ML estimates for known or invented materials (not first-principles results)

Calculations on Cs2LiScCl6 [R-3m] with ML-r²SCAN+rVV10 yield a hole effective mass mh* of 2.42 m0.
With ML-r²SCAN+rVV10, we obtain for RaBa3O4 [Pm-3m] a hole effective mass mh* of 0.75 m0.
Calculations on TmCuB5O10 [Ibam] with ML-r²SCAN, averaged at 300 K, over all directions yield a direction-averaged hole mass of 9.8 m0.
With ML-r2SCAN, we obtain for Ag2MgI4 [I-42m] a hole effective mass mh* of 1.46 m0.
With ML-r²SCAN+U, we obtain for YHfGa2SnBiO12 [P42nm] a hole effective mass mh* of 2.18 m0.
With ML-r²SCAN+rVV10, we obtain for Cs2HgS2 [I4/mmm] a hole effective mass mh* of 2.18 m0.
Calculations on K3Rb2TlBr6 [C2/m] with ML-r²SCAN+rVV10 yield a hole effective mass mh* of 4.9 m0.
With ML-r²SCAN+rVV10, we obtain for (NH4)2HPO4 [P1] a hole effective mass mh* of 14.7 m0.
Calculations on Ra2BiNpO6 [Fm-3m] with ML-r2SCAN yield a hole effective mass mh* of 3.17 m0.
With ML-r2SCAN, we obtain for Sr7CaAu16S16 [R3] a hole effective mass mh* of 3.05 m0.
Calculations on KMgCoH6 [P312] with ML-r2SCAN yield a hole effective mass mh* of 31.5 m0.
Calculations on Mg2BN2Br [P-6m2] with ML-r²SCAN+rVV10 yield a hole effective mass mh* of 2.25 m0.
With ML-r²SCAN+rVV10, we obtain for C12H7F4I2NO [P-1] a hole effective mass mh* of 6.2 m0.
With ML-r²SCAN+rVV10, without spin-orbit coupling, averaged at 300 K, over all directions, we obtain for HoSi2B11P6 [P21/m] a direction-averaged hole mass of 0.58 m0.
With ML-r²SCAN+rVV10, we obtain for Ca2Zn3CdC6O18 [R-3] a hole effective mass mh* of 4.2 m0.
Calculations on Rb2AgAs [Cmcm] with ML-r2SCAN yield a hole effective mass mh* of 3.3 m0.
With ML-r2SCAN, we obtain for MgMn2Al2PtO8 [P-1] a hole effective mass mh* of 4.6 m0.
With ML-r2SCAN, we obtain for SrZnSbF [P4/nmm] a hole effective mass mh* of 0.41 m0.
Calculations on CaZn2(O2)(PO4)2 [C2/c] with ML-r2SCAN yield a hole effective mass mh* of 9.0 m0.
With ML-r²SCAN, averaged at 300 K, over all directions, we obtain for Sr2CdTeO6 [R-3m] a direction-averaged hole mass of 1.93 m0.
With ML-r²SCAN+rVV10, we obtain for NiGa2Se4 [P1] a hole effective mass mh* of 1.56 m0.
With ML-r²SCAN+rVV10, we obtain for SmF3 [Cmcm] a hole effective mass mh* of 4.3 m0.
With an ML model of a calculation of effective masses (r²SCAN on HSE06's structure, without spin-orbit coupling), we obtain for Rb6Tm4Te7Se2S12 [P21/c] a direction-averaged hole mass of 0.85 m0.
Calculations on Sm7Zr6BO24 [R32] with ML-r2SCAN yield a hole effective mass mh* of 4.1 m0.